CaZn2As2(0001) (P-3m1)/AgAlTe2(101) (I-42d) heterojunction by ML-r2SCAN+rVV10 with HSE06 band edges → valence offset (film less substrate) 0.76 eV
monoclinic BiSb3Se6 (space group Cm), antisite Se on the Bi sublattice by ML-HSE06 hybrid DFT (remark: further charges may be stable) → transition level above valence band (+1/0) 0.30 eV
cubic Ga2Ni6Zr3 (space group Im-3m) by ML-r2SCAN meta-GGA → plasma frequency 2.19 eV
Cu(111)/Sr-terminated SrZrO3(101) (orthorhombic perovskite structure) by ML-r2SCAN+rVV10 with HSE06 band edges → electron barrier 1.99 eV
Nb5ZnW2 (space group I4/mmm) by ML-r2SCAN meta-GGA → predicted band gap 0.00 eV
Pd host with Al solute at T = 450 K by ML-r2SCAN meta-GGA → free energy of segregation to grain boundaries -0.18 eV
hexagonal Sc8S (space group P-62m) by ML-PBEsol + spin-orbit coupling → phonon-limited resistivity at 300 K 116 μΩ cm
triclinic BiAg2RbBr6 (space group P1) by ML-r2SCAN+rVV10 → predicted band gap 2.40 eV
Pnma ZrPtGe(001) on P63/mmc Co(10-10) by ML-r2SCAN+rVV10 (remark: this method failed a lab check) → work of separation 3.74 J/m²
hexagonal Cu3La3SbP2 (space group P63/mmc) by ML-r2SCAN meta-GGA → phonon-limited resistivity at 300 K 65 μΩ cm
tetragonal Pd9VZr2 (space group P4/mmm) by ML-r2SCAN meta-GGA → plasma energy in r2SCAN 2.50 eV
InAlAs2(110) with an Au5Sn overlayer by ML-r2SCAN meta-GGA → interface energy 0.29 J/m²
hexagonal La5AlAsPt2 (21-30) (space group P63mc) by ML-r2SCAN meta-GGA → work function 2.67 eV
Be5O4Se (space group P-1) by ML-r2SCAN+rVV10 → shear modulus 98 GPa
melt-quenched amorphous Hf0.6Mg0.21Ti0.13Si0.06O1.79 by ML-r2SCAN with HSE06's shift (remark: a learned potential made the glass; this method failed a lab check) → predicted Tauc gap 4.41 eV
BaHf(AsO4)2 (space group C2/m), (100) surface by ML-r2SCAN meta-GGA → surface energy 0.78 J/m2